formula  theory  remark  estimated gap with tail states [eV]
TeO₂-MgO-Y₂O₃ glass (34.9 mol% MgO and 16.3 mol% Y₂O₃, balance TeO₂)  ML-r2SCAN meta-GGA  a learned potential made the glass  3.01
SiO₂-SrO-Al₂O₃ glass (35.4 mol% SrO and 4.2 mol% Al₂O₃, balance SiO₂)  ML-r2SCAN meta-GGA  a learned potential made the glass  4.33
Si₀.₈₄Al₀.₁₆O₁.₆₇N₀.₁₇ glass  ML-r2SCAN meta-GGA  a learned potential made the glass  4.38
Si₀.₅₇Mg₀.₃₅Ta₀.₀₈O₀.₉₃N₀.₅ glass  ML-r2SCAN meta-GGA  a learned potential made the glass  3.09
Al₂O₃-doped GeO₂ glass (11.7 mol% Al₂O₃)  ML-r2SCAN meta-GGA  a learned potential made the glass  3.64
Si₀.₇₉Y₀.₁₅Sc₀.₀₆O₀.₉₉N₀.₆₁ glass  ML-HSE06 hybrid DFT  a learned potential made the glass  4.40
amorphous Si<sub>13.2</sub>Ta<sub>12.5</sub>Al<sub>5.9</sub>Y<sub>3.1</sub>O<sub>54.3</sub>N<sub>11.1</sub>  ML-r2SCAN meta-GGA  a learned potential made the glass  3.02
amorphous Sb66Ta34 oxide  ML-HSE06 hybrid DFT  a learned potential made the glass  3.84